crystal; space group; system; method; remark; result
YMgInS4; Imma; (110) surface, from the bulk band edges; ML-DFT-HSE06; -; valence band maximum below the vacuum level 6.54 eV
melt-quenched amorphous Si14As5Te55Se26 (at.%); -; -; ML-r2SCAN+D3; a learned potential made the glass; ΔEf -0.04 eV atom⁻¹